Machine-learning estimates, not calculations

rutile SnO₂ [P4₂/mnm], Naᵢ–Coᵢ by ML-predicted HSE06 hybrid DFT (remark: shallow levels aren't counted) → E(2+/3+) - E_VBM 1.68 eV
wurtzite GaN [P63mc], Ti on Ga's site next to interstitial Be by surrogate HSE06 hybrid DFT → pair binding energy (> 0 is attractive) for neutral defects 0.68 eV
diamond-cubic Ge [Fd-3m], Al on Ge's site next to Te on Ge's site by estimated HSE06 hybrid DFT → pair binding energy (> 0 is attractive) for neutral defects 1.59 eV
zinc-blende BAs, vacancy-mediated antimony diffusion on the boron sublattice, q=+1 by ML-predicted r2SCAN meta-GGA → migration barrier 4.38 eV
garnet Y₃Al₅O₁₂, diffusion of interstitial sulfur, q=0 by ML-predicted r2SCAN meta-GGA → migration barrier 0.95 eV
β-Ga₂O₃, diffusion of interstitial manganese, q=0 by ML-r2SCAN meta-GGA → migration barrier 0.09 eV
monoclinic HfO₂ [P2₁/c], Nᵢ–Lu_{Hf} by ML-estimated HSE06 hybrid DFT → pair binding energy (> 0 is attractive) for (Lu_{Hf}–Nᵢ)′ from Lu_{Hf}′ + Nᵢ× 0.23 eV
bixbyite Sc₂O₃, Clᵢ–Cᵢ by surrogate HSE06 hybrid DFT → pair binding energy (> 0 is attractive) for (Cᵢ–Clᵢ)× from Cᵢ× + Clᵢ× 1.08 eV
fluorite CaF₂, Ge_{Ca}–Cd_{Ca} by ML-predicted HSE06 hybrid DFT → pair binding energy (> 0 is attractive) for neutral defects 0.31 eV
diamond-cubic Si, diffusion of interstitial bromine, q=-1 by ML-estimated HSE06 hybrid DFT → migration barrier 1.22 eV
4H-SiC, Ti_{Si}–C_{Si} by ML-HSE06 hybrid DFT → pair binding energy (> 0 is attractive) for neutral defects 0.07 eV
wurtzite ZnO, diffusion of interstitial chromium, q=+1 by estimated r2SCAN meta-GGA → migration barrier 0.64 eV
zircon-type ZrSiO₄, vacancy-mediated arsenic diffusion on the oxygen sublattice, q=+3 by surrogate r2SCAN meta-GGA → migration barrier 2.66 eV
rutile TiO₂, diffusion of interstitial silicon, q=0 by ML-estimated r2SCAN meta-GGA → migration barrier 1.03 eV
alpha-Al₂O₃ [R3̄c], C_{O}–As_{O} by ML-predicted HSE06 hybrid DFT → pair binding energy (> 0 is attractive) for (As_{O}–C_{O})••• from As_{O}• + C_{O}•• 3.26 eV
cubic diamond (C), Nᵢ–P_{C} by ML-predicted HSE06 hybrid DFT → pair binding energy (> 0 is attractive) for Fermi level in the middle of the gap 1.16 eV